Machine-learning estimates, not calculations

KYS2(0001) with a Si(110) overlayer
functional: estimated r2SCAN+rVV10
ideal work of separation: 0.31 J/m2

cubic CdSe(110) with a BiSe2(100) overlayer
functional: estimated r2SCAN+rVV10
ideal work of separation: 0.77 J/m2

PtCoO2(0001) with a NdTe(100) overlayer
functional: estimated r2SCAN+rVV10
ideal work of separation: 3.71 J/m2

ScPd3(100) with a CuAl2(101) overlayer
functional: estimated r2SCAN+rVV10
ideal work of separation: 3.67 J/m2

Im-3m W(100) on Fm-3m Pt(110)
functional: estimated r2SCAN+rVV10
ideal work of separation: 6.03 J/m2

Fm-3m CaO(100) on Pnnm FeSe2(001)
functional: estimated r2SCAN+rVV10
ideal work of separation: 0.6 J/m2

Cu3Sn(100) with an Au(111) overlayer
functional: estimated r2SCAN+rVV10
ideal work of separation: 2.46 J/m2

Pm-3m VIr3(100) on F-43m CdSe(100)
functional: estimated r2SCAN+rVV10
remark: this method failed a lab check: work of separation
ideal work of separation: 2.94 J/m2

Fd-3m MgCu2(110) on Fd-3m Bi2Ru2O7(100)
functional: estimated r2SCAN+rVV10
ideal work of separation: 2.83 J/m2

PrOI(001) with a NdB6(111) overlayer
functional: estimated r2SCAN+rVV10
remark: this method failed a lab check: work of separation
ideal work of separation: 0.29 J/m2

P-3m1 TiS2(0001) on P42/mnm GeO2(110)
functional: estimated r2SCAN+rVV10
ideal work of separation: 0.27 J/m2

GaGeTe(0001) with a SrMg(100) overlayer
functional: estimated r2SCAN+rVV10
remark: this method failed a lab check: work of separation
ideal work of separation: 1.14 J/m2

P63/mmc Co(0001) on P63/mmc Zr(10-11)
functional: estimated r2SCAN+rVV10
ideal work of separation: 4.33 J/m2

I4/mmm TaNi2(001) on I4/mmm Pt2Si(100)
functional: estimated r2SCAN+rVV10
ideal work of separation: 3.87 J/m2

fcc Co(100) with a Pt3Ge2(001) overlayer
functional: estimated r2SCAN+rVV10
ideal work of separation: 2.81 J/m2

ZnTe(110) with an AlB2-type YSi2(10-10) overlayer
functional: estimated r2SCAN+rVV10
remark: this method failed a lab check: work of separation
ideal work of separation: 0.46 J/m2

film of Ga(010) on Ti-ended Ti2GaC(0001)
functional: estimated r2SCAN+rVV10
remark: this method has passed no lab check, and failed one on pairs that react
ideal work of separation: 3.82 J/m2

HgCdTe2(100) [zincblende (110)] with a Fe4N(111) overlayer
functional: estimated r2SCAN+rVV10
remark: this method failed a lab check: work of separation
ideal work of separation: 1.95 J/m2

Fm-3m TbAs(100) on Fm-3m Cu(110)
functional: estimated r2SCAN+rVV10
ideal work of separation: 1.88 J/m2

SrN6(011) with a TiGe2(111) overlayer
functional: estimated r2SCAN+rVV10
remark: this method failed a lab check: work of separation
ideal work of separation: 0.44 J/m2

Pd3Sn(110) with a Pd(100) overlayer
functional: estimated r2SCAN+rVV10
ideal work of separation: 3.37 J/m2

Ca2PI(10-14) with a ScB12(110) overlayer
functional: estimated r2SCAN+rVV10
remark: this method failed a lab check: work of separation
ideal work of separation: 1.63 J/m2

SrPd5(10-10) with a NiAl(110) overlayer
functional: estimated r2SCAN+rVV10
ideal work of separation: 3.56 J/m2

ZnSiN2(120) with a Pt2B(0001) overlayer
functional: estimated r2SCAN+rVV10
remark: this method failed a lab check: work of separation
ideal work of separation: 2.81 J/m2